Pd1 Rh2 Ti1 in I4/mmm by ML-r2SCAN meta-GGA → Poisson's ratio ν 0.304